Output of a DFT surrogate for materials that may not exist:

| formula | symmetry | theory | interband ε2 at 5 eV |
|---|---|---|---|
| Ni₂Zn₁₃ | P-1 | ML-r2SCAN | 4.70 |